CaIn3 in C2/m, #12, (11-2) facet / ML-RPBE / RPBE-calculated hydrogen adsorption energy ΔE_H* 0.17 eV
orthorhombic zinc orthostannate (001) [spinel (100)] with a 4H silicon carbide (10-10) overlayer / ML-r2SCAN+rVV10 with HSE06 band edges / E_v(SiC) - E_v(Zn2SnO4) 1.45 eV